Properties predicted by machine learning for possibly hypothetical materials (not simulated directly).

* beryllium thorium nitride (Be4ThN4) (#87): ML-r2SCAN electronic permittivity by r2SCAN 6.53
* terbium titanium vanadium nitride (TbTiVN4) (#19): ML-HSE06 electronic permittivity 8.3
* sodium terbium beryllium hydride (NaTbBeH6) (#139): ML-r2SCAN electronic permittivity by r2SCAN 4.06
* barium titanium oxide (BaTi2O5) (#59): ML-r2SCAN electronic permittivity 4.37
* RbSiBi (#186): ML-r2SCAN electronic permittivity by r2SCAN 11.5
* Na5IO6 (C2/m): ML-r2SCAN electronic permittivity 2.80
* K2ZnRe3Se6S (#166): ML-HSE06 electronic permittivity 7.33
* Nb3P3N2O12 (#11): ML-HSE06 electronic permittivity 3.85
* CaTa2Si4O14 (#38): ML-r2SCAN electronic permittivity by r2SCAN 3.01
* NaGdAs2O7 (#5): ML-r²SCAN+U and HSE06 electronic permittivity 2.88
* Cu2ZnSiSe2S2 (#5): ML-r2SCAN electronic permittivity 7.46
* rubidium indium bromide (RbInBr4) (#52): ML-HSE06 electronic permittivity 2.95